Properties predicted by machine learning (not first-principles results).

When Sc7Te2Pd4S4 in Pna21, no. 33 is calculated with ML-r²SCAN, the E_f is -1.49 eV per atom.
When BaSnF6 in R-3, no. 148 is calculated with ML-r2SCAN+rVV10, the E_f is -3.40 eV per atom.
We ran ML-r²SCAN on CaCo2Ga9 in P6/mmm and found that its E_f is -0.29 eV per atom.
When Ba3Y3Ga2N2 in R-3 is calculated with ML-r²SCAN, the E_f is -0.82 eV per atom.